Estimates for ideal, clean interfaces

Crystal, Theory, Remark, Separation work [J m-2]
Ni(110)/Zr5Te6(10-11) stack, surrogate r2SCAN+rVV10, -, 2.38
Sb2Te(0001)/Ta2O5(100) stack, surrogate r2SCAN+rVV10, this method failed a lab check: work of separation, 0.32